Estimates for ideal, clean interfaces

K(110) on NaCl(001) (rock salt structure)
functional: ML-r²SCAN+rVV10
remark: this method failed a lab check: a work of adhesion's change between two substrates
W_sep: 0.23 J/m^2